Machine-learning estimates, not calculations

| Compound | System | Theory | Binding energy (positive if they attract) (Al_Y(+1) + Ti_Y(+1) → Al_Y–Ti_Y(+2)) [eV] |
|---|---|---|---|
| bixbyite yttria | Ti_Y–Al_Y pair | ML-predicted HSE06 | 0.25 |